Predictions of a model fitted to DFT.

| Compound | Symmetry | Functional | Formation enthalpy [eV atom⁻¹] |
|---|---|---|---|
| Be₂GaGeZrN₅ | C2, no. 5 | ML-r²SCAN | -0.9 |
| Ca3MgGa8Co3Sn9 | P1 | ML-r²SCAN | -0.2 |
| Nd6Ag2Al | P2/m | ML-r²SCAN | -0.2 |
| B₁₆H₃₂Y₆NiO₁₄ | P1̄, no. 2 | ML-r2SCAN+rVV10 | -1.2 |
| V₃AlC | Pnma, no. 62 | ML-PBEsol | -0.4 |
| Sc₆Cu₂AgSn₂Au₅ | Amm2, no. 38 | ML-r²SCAN | -0.7 |
| RbMoO₄ | P2/c, no. 13 | ML-r²SCAN | -2.0 |
| Dy2MgSn2 | P3m1 | ML-r²SCAN | -0.7 |
| In₃Al | P6̄m2, no. 187 | ML-r²SCAN | 0.1 |
| LiNiCl4 | P-1 | ML-r2SCAN+U+rVV10 | -1.1 |
| NaNp₂Se₆ | I4mm, no. 107 | ML-r2SCAN+rVV10 | -1.3 |
| NiSr₆Ag₂ | C2/m, no. 12 | ML-r²SCAN | -0.1 |
| NaSnHg2Sb3Te6 | Cc | ML-r2SCAN+D4 | -0.2 |
| ScHfCo₂Be₁₈Si₄ | P4mm, no. 99 | ML-PBEsol | -0.3 |
| La3Ga4Cl | I4/mcm | ML-r2SCAN+D4 | -1.1 |
| Y₆SiP₂Te₃ | F222, no. 22 | ML-r2SCANh | -1.7 |
| As(NH₃)₂F·2NH₃ | Pnna, no. 52 | ML-r2SCAN+rVV10 | -0.5 |
| AgPt₄Au | F4̄3m, no. 216 | ML-r²SCAN | 0.0 |
| Sc3Si4Bi3 | P21/m | ML-r2SCAN+rVV10 | -0.4 |
| Er₃AlC₃ | Pmma, no. 51 | ML-r²SCAN | -0.5 |
| GeOF2 | Cmmm | ML-r²SCAN | -2.2 |
| VCoB | Pnma | ML-r²SCAN | -0.5 |
| Cd₂InSbS₂ | Cmc2₁, no. 36 | ML-HSE06 | -0.5 |
| Zr₆Ni₂Ge | Immm, no. 71 | ML-r²SCAN | -0.4 |
| C₃₀H₁₆ZnS₆O₂ | P2₁, no. 4 | ML-r2SCAN+rVV10 | 0.0 |
| MgMnSn₂O₆ | R3, no. 146 | ML-r2SCAN+U | -2.2 |
| LaYPd4 | P-1 | ML-r²SCAN | -0.8 |
| CaMn₄O₅ | I4̄, no. 82 | ML-r2SCAN+U | -2.2 |
| Cd5(SH)S4F | Pmn21 | ML-HSE06+D3 | -0.9 |
| Cu₆Bi₂N | C2/c, no. 15 | ML-r2SCAN+rVV10 | 0.1 |
| Ti2Ni3Cu2 | C2/m | ML-r²SCAN | -0.3 |
| Hf₃Zr₂In₂ | C2/m, no. 12 | ML-r²SCAN | -0.2 |